Output of a DFT surrogate for possibly hypothetical materials (not first-principles results):

Formula & Space group & Functional & Energy of formation [eV/atom] \\
\hline
hexagonal ScMgSbTe & P6$_3$mc & ML-r2SCAN+rVV10 & -1.00 \\